Estimates for ideal, clean interfaces

We ran surrogate r2SCAN+rVV10 on M'-GdTaO4(11-1) with a trigonal CaMg2N2(10-11) overlayer and found that its work of separation per unit area is 1.08 J m⁻². We ran surrogate r2SCAN+rVV10 on cubic SrCl2(111) with a rhombohedral RbLaSe2(0001) overlayer and found that its work of separation per unit area is 0.16 J m⁻². When tetragonal CuInSe2(101) with a fcc Au(110) overlayer is calculated with surrogate r2SCAN+rVV10 (remark: this method failed a lab check: work of separation), the work of separation per unit area is 1.2 J m⁻². When fcc Ag(111) with a tetragonal HfH2(101) overlayer is calculated with surrogate r2SCAN+rVV10, the work of separation per unit area is 1.92 J m⁻². We ran surrogate r2SCAN+rVV10 on cubic TaN(100) with an orthorhombic Ti9Se2(010) overlayer and found that its work of separation per unit area is 2.36 J m⁻². We ran surrogate r2SCAN+rVV10 on Fm-3m Rh(111) on Fm-3m CsF(110) (remark: this method failed a lab check: work of separation) and found that its work of separation per unit area is 0.58 J m⁻². When hexagonal Cr2AlC(0001) with an orthorhombic NiSi(111) overlayer is calculated with surrogate r2SCAN+rVV10, the work of separation per unit area is 4.99 J m⁻². We ran surrogate r2SCAN+rVV10 on I41md TaP(001) on Fm-3m VN(100) and found that its work of separation per unit area is 3.57 J m⁻². When trigonal MgI2(01-11) with a tetragonal InGaAs2(100) [zincblende (110)] overlayer is calculated with surrogate r2SCAN+rVV10, the work of separation per unit area is 0.26 J m⁻². When c-BN(110) with a tetragonal Ir3Si(001) overlayer is calculated with surrogate r2SCAN+rVV10 (remark: this method failed a lab check: work of separation), the work of separation per unit area is 2.2 J m⁻². We ran surrogate r2SCAN+rVV10 on zinc-blende BeTe(110) with an antiperovskite Ti3InN(100) overlayer (remark: this method failed a lab check: work of separation) and found that its work of separation per unit area is 1.43 J m⁻². When P-3m1 Ag2F(10-10) on Fm-3m Al(100) is calculated with surrogate r2SCAN+rVV10, the work of separation per unit area is 2.39 J m⁻².